# Estimates from a network trained on simulations for materials that may not exist

1. Al<sub>12</sub>H<sub>18</sub>NiSr<sub>3</sub> (P31c): ML-r2SCAN optical permittivity ε<sub>opt</sub> 7.02
2. Ba<sub>6</sub>HfO<sub>8</sub> (Fm-3m): ML-r²SCANh estimated band gap 3.76 eV
3. Np3AmO8 (R-3m): ML-HSE06 estimated band gap 0.06 eV
4. Co<sub>2</sub>FeNTi<sub>3</sub> (Fd-3m): ML-r2SCAN bulk modulus B 195 GPa
5. Cs<sub>3</sub>Fe<sub>2</sub>H<sub>9</sub> (P6<sub>3</sub>/mmc): ML-r2SCAN effective mass of electrons 6.5 m0
6. tetragonal BaTiO<sub>3</sub>(100) covered by cubic NaCl(100): ML-r²SCAN+rVV10 with HSE06 band edges barrier height for holes going from NaCl to BaTiO<sub>3</sub> -0.14 eV
7. Al<sub>0.6</sub>Ga<sub>0.2</sub>In<sub>0.15</sub>As<sub>0.05</sub> glass: ML-r²SCAN with HSE06's shift (remark: a learned potential made the glass; this method failed a lab check) estimated band gap energy by the Tauc method 1.62 eV
8. CoH<sub>2</sub>O<sub>2</sub> (C2/m), (001) surface plane: ML-r²SCAN+U specific surface energy 0.25 J m-2
9. amorphous silicon tantalum barium oxynitride (Ta/(Si+Ta+Ba) = 0.26, Ba/(Si+Ta+Ba) = 0.1, N/(N+O) = 0.62): ML-r²SCAN with HSE06's shift (remark: a learned potential made the glass; this method failed a lab check) estimated band gap energy by the Tauc method 3.48 eV
10. amorphous Nb<sub>0.41</sub>As<sub>0.2</sub>S<sub>0.39</sub>: ML-r²SCAN+rVV10 (remark: a learned potential made the glass) Young's modulus of elasticity 83 GPa
11. cubic ScPt<sub>3</sub>(111)/orthorhombic Ag<sub>3</sub>PSe<sub>4</sub>(110): ML-r²SCAN+rVV10 (remark: this method failed a lab check) ideal work of separation (W<sub>sep</sub>) 1.67 J m-2
12. In<sub>0.375</sub>Al<sub>0.625</sub>As<sub>0.125</sub>P<sub>0.875</sub>/Al<sub>0.75</sub>Ga<sub>0.25</sub>As<sub>0.0625</sub>Sb<sub>0.9375</sub> interface grown on InAs(001): ML-HSE06 + SOC (remark: this method failed a lab check) barrier height for holes going from In<sub>0.375</sub>Al<sub>0.625</sub>As<sub>0.125</sub>P<sub>0.875</sub> to Al<sub>0.75</sub>Ga<sub>0.25</sub>As<sub>0.0625</sub>Sb<sub>0.9375</sub> -0.59 eV
13. Pd<sub>3</sub>Te<sub>2</sub> (P2<sub>1</sub>/m), (001) surface plane: an ML model of the study of adsorption in HSE06 (starting from r²SCAN's structures) HSE06-calculated sulfur adsorption energy ΔE_S 0.17 eV
14. amorphous In0.8Ga0.2O1.5 on GaN: ML-r²SCAN with hybrid band edges (remark: a learned potential made the glass; this method failed a lab check) CBO (In<sub>0.8</sub>Ga<sub>0.2</sub>O<sub>1.5</sub> relative to GaN) -1.42 eV
15. Si (Cmcm), interstitial H: ML-HSE06 (remark: further charges may be stable) ε(+/0) − E<sub>v</sub> 0.68 eV
16. Ca3Cu8O11 (Pmmn): ML-r²SCAN+U+rVV10 heat of formation -1.45 eV per atom
17. melt-quenched amorphous Al-Zr-La-Hf-O (cation ratio Al:Zr:La:Hf = 38:31:20:11): ML-r²SCAN+rVV10 (remark: a learned potential made the glass) Young's modulus of elasticity 123 GPa
18. PdBi<sub>2</sub> contact to GeSe monolayer: ML-r²SCAN+rVV10 unrelaxed interfacial cleavage energy 0.45 J m-2
19. amorphous C-H (29 at.% H, balance C, mass density 2.335 g cm⁻³): ML-r²SCAN+rVV10 (remark: a learned potential made the glass) formation energy per atom (E<sub>form</sub>) 0.32 eV per atom
20. LiIn3As2Te2 (P-4m2), Zn on Li's site, in the growth that favours it most: ML-r²SCAN with HSE06 band edges (remark: further charges may be stable) energy of defect formation with the Fermi level at the gap centre -0.19 eV
21. amorphous Ti<sub>0.65</sub>Si<sub>0.29</sub>Y<sub>0.06</sub>O<sub>1.97</sub>: ML-HSE06 (remark: a learned potential made the glass) estimated electronic band gap taking tail states into account 4.16 eV
22. AgGaSe<sub>4</sub>Zn<sub>2</sub> (I-42m): ML-r2SCAN ε(0) 10.0
23. BeGaP<sub>3</sub>Si (C2): ML-r²SCAN+rVV10 effective mass of electrons 0.39 m0
24. AuZn<sub>2</sub>Te<sub>6</sub> (P-31m): ML-r²SCAN+rVV10 heat of formation -0.11 eV per atom